According to ML-r2SCAN+rVV10, Rb3Sr3AsP2 (P-62m) has an energy spacing of the two uppermost valence bands of 0.035 eV. According to ML-r2SCAN+rVV10, antimony monoiodide (SbI) (C2/m) has an energy spacing of the two uppermost valence bands of 0.399 eV. At the ML-r2SCAN+rVV10 level, Sr2CaMg3Ge3Se12 (Ama2) shows an energy spacing of the two uppermost valence bands of 0.005 eV. At the ML-r2SCAN level, BaCF6 (R-3m) shows an energy spacing of the two uppermost valence bands of 0.056 eV.